This document contains no calculations or measurements, only machine-learned estimates of what each named method would give. Some random noise has been added.

For Cu (fcc) on Ge(110) with one Be atom in place of a host Ge atom at the interface (remark: an idealized interface), the bulk-to-interface segregation energy expected from ML-predicted r2SCAN is about -0.5 eV.
For the Cr_i defect sitting between the Ni3Ge film and the Ge(110) surface (remark: an idealized interface), the best-site segregation energy (interface minus semiconductor interior) expected from ML-predicted r2SCAN is -2.6 eV.
The ML-predicted HSE06 value of the pairing energy (isolated neutral defects minus neutral pair, positive if bound) for Ge (Fd-3m) with Li on the Ge sublattice sitting right next to Cl on the Ge sublattice is about 2.5 eV.
System: a pair of adjacent defects in Ge (Fd-3m) comprising Nb occupying one Ge site and the C interstitial; functional: ML-predicted HSE06; binding energy (drop in energy from two distant neutral defects to one neutral pair): 2.8 eV.
Question: For the Ag interstitial and the Mn_i defect side by side in rutile TiO2, what is the pair stabilization energy (energy saved by combining two neutral defects into a neutral complex) in ML-predicted HSE06? Answer: 0.5 eV.
Turning to the W_i defect at the boundary between Ge(001) and a film of Eu (remark: an idealized interface), the ML-predicted r2SCAN segregation energy per atom (most stable interface position minus a position inside the semiconductor) amounts to -4.1 eV.
The ML-predicted HSE06 functional places the interstitial trapping energy (energy before capture minus energy after, neutral charge states throughout) for germanium containing Ti at an interstitial site attached to the B3V complex at 4.64 eV.
For the pair binding energy (energy of the isolated neutral defects minus that of the neutral pair) of the Co_Ge substitutional defect paired with Br at a site normally held by Ge at nearest-neighbour distance in germanium, ML-predicted HSE06 yields 1.7 eV.
